Estimated by a model fitted to DFT

* monoclinic HfO2 (space group P21/c), vacancy of Hf next to interstitial N: ML-predicted HSE06 pair binding energy (positive if bound) for neutral defects 4.99 eV